Estimated by a model fitted to DFT

{"formula": "CsAgO(110) on a V2O5(001) substrate", "xc": "ML-estimated r²SCAN+rVV10", "work of separation [J/m²]": 0.6}
{"formula": "Bi3Se4(0001) on a ZrSi2(021) substrate", "xc": "ML-estimated r²SCAN+rVV10", "work of separation [J/m²]": 0.9}
{"formula": "LaPb3(111) on a MgB2(0001) substrate", "xc": "ML-estimated r²SCAN+rVV10", "work of separation [J/m²]": 2.5}
{"formula": "Fm-3m CdF2(110) on P21/c SrBiO3(010)", "xc": "ML-estimated r²SCAN+rVV10", "work of separation [J/m²]": 1.1}
{"formula": "Yb(100) on a TaB(010) substrate", "xc": "ML-estimated r²SCAN+rVV10", "work of separation [J/m²]": 2.8}
{"formula": "Mo3B2(201) on a VB2(10-12) substrate", "xc": "ML-estimated r²SCAN+rVV10", "work of separation [J/m²]": 5}
{"formula": "RbErO2(10-14) on a PbTi3O7(100) substrate", "xc": "ML-estimated r²SCAN+rVV10", "work of separation [J/m²]": 1}
{"formula": "TmIn3(110) on an Ir3Si(101) substrate", "xc": "ML-estimated r²SCAN+rVV10", "work of separation [J/m²]": 3.3}
{"formula": "SiC2N4(110) on a LiBr(110) substrate", "xc": "ML-estimated r²SCAN+rVV10", "work of separation [J/m²]": 0.6}
{"formula": "LaRh(111) on a Mo2B(211) substrate", "xc": "ML-estimated r²SCAN+rVV10", "work of separation [J/m²]": 3}
{"formula": "MgAg(110) on a NbTe2(20-1) substrate", "xc": "ML-estimated r²SCAN+rVV10", "work of separation [J/m²]": 1}
{"formula": "Ti3Ge(110) on an YbIn(100) substrate", "xc": "ML-estimated r²SCAN+rVV10", "work of separation [J/m²]": 2.4}